Surrogate-model predictions

We ran ML-HSE06 hybrid DFT on a pair made of a F interstitial and substitutional Cd on the Hf site (Fᵢ–Cd(Hf)) in monoclinic hafnium oxide (space group P2₁/c, no. 14) and found that its pair binding energy (positive means attraction) for Cd(Hf)⁰ + Fᵢ⁰ ⇌ (Cd(Hf)-Fᵢ)⁰ is 1.12 eV.
We ran ML-predicted HSE06 hybrid DFT on a pair made of a H interstitial and a Cu interstitial (Hᵢ–Cuᵢ) in silicon and found that its pair binding energy (positive means attraction) for n-type limit, EF = Ec is 1.18 eV.
We ran estimated HSE06 hybrid DFT on a pair made of substitutional Mg on the Al site and substitutional Mg on the Al site (Mg(Al)–Mg(Al)) in theta-alumina and found that its pair binding energy (positive means attraction) for Mg(Al)⁰ + Mg(Al)⁰ ⇌ (Mg(Al)-Mg(Al))⁰ is 0.42 eV.
We ran ML-HSE06 hybrid DFT on Ga on Al's site next to interstitial Ni in wurtzite AlN (space group P63mc) and found that its pair binding energy (positive means attraction) for p-type limit, EF = Ev is 0.06 eV.
When Ge on B's site next to interstitial Mn in BN (space group F-43m) is calculated with ML-estimated HSE06 hybrid DFT, the pair binding energy (positive means attraction) for Ge(B)⁺ + Mnᵢ⁺ ⇌ (Ge(B)-Mnᵢ)²⁺ is -0.48 eV.
We ran estimated HSE06 hybrid DFT on a pair made of a Ga vacancy defect and substitutional Y on the Ga site (v(Ga)–Y(Ga)) in gallium nitride and found that its pair binding energy (positive means attraction) for neutral defects is 0.57 eV.
We ran ML-predicted HSE06 hybrid DFT on Fe on Si's site next to In on Si's site in β-Si3N4 (space group P63/m) and found that its pair binding energy (positive means attraction) for neutral defects is 0.72 eV.
We ran surrogate HSE06 hybrid DFT on a pair made of substitutional N on the As site and substitutional Ba on the Ga site (N(As)–Ba(Ga)) in gallium arsenide and found that its pair binding energy (positive means attraction) for Ba(Ga)⁺ + N(As)⁰ ⇌ (Ba(Ga)-N(As))⁺ is 0.98 eV.
We ran ML-estimated HSE06 hybrid DFT on a pair made of substitutional O on the Te site and substitutional C on the Cd site (O(Te)–C(Cd)) in cadmium telluride and found that its pair binding energy (positive means attraction) for C(Cd)⁰ + O(Te)⁰ ⇌ (C(Cd)-O(Te))⁰ is 0.62 eV.
When Ta on Sc's site next to a vacancy of O in cubic Sc2O3 (space group Ia-3) is calculated with estimated HSE06 hybrid DFT, the pair binding energy (positive means attraction) for Ta(Sc)²⁺ + v(O)⁰ ⇌ (Ta(Sc)-v(O))²⁺ is 0.43 eV.
We ran ML-predicted HSE06 hybrid DFT on a pair made of substitutional In on the C site and a C-on-Si antisite (In(C)–C(Si)) in 4H-silicon carbide and found that its pair binding energy (positive means attraction) for C(Si)⁰ + In(C)⁰ ⇌ (C(Si)-In(C))⁰ is 2.14 eV.
We ran ML-estimated HSE06 hybrid DFT on a pair made of substitutional Se on the P site and substitutional In on the Ga site (Se(P)–In(Ga)) in gallium phosphide and found that its pair binding energy (positive means attraction) for EF = Ev + Eg/2 is 0.03 eV.
We ran estimated HSE06 hybrid DFT on a pair made of substitutional N on the O site and substitutional Cl on the O site (N(O)–Cl(O)) in wurtzite beryllium oxide and found that its pair binding energy (positive means attraction) for Cl(O)⁺ + N(O)⁰ ⇌ (Cl(O)-N(O))⁺ is 0.23 eV.
We ran estimated HSE06 hybrid DFT on a pair made of a vanadium interstitial and substitutional Zr on the In site in bixbyite indium oxide and found that its pair binding energy (positive means attraction) for Fermi level at the host's own trapped hole's level is -1.02 eV.
We ran ML-predicted HSE06 hybrid DFT on a pair made of a Cu interstitial and substitutional C on the Sn site (Cuᵢ–C(Sn)) in rutile tin dioxide (space group P4₂/mnm, no. 136) and found that its pair binding energy (positive means attraction) for n-type limit, EF = Ec is 1.72 eV.
We ran ML-estimated HSE06 hybrid DFT on a pair made of substitutional Ge on the Si site and substitutional B on the Si site (Ge(Si)–B(Si)) in sinoite (disilicon dinitride oxide) and found that its pair binding energy (positive means attraction) for B(Si)⁺ + Ge(Si)⁰ ⇌ (B(Si)-Ge(Si))⁺ is 0.17 eV.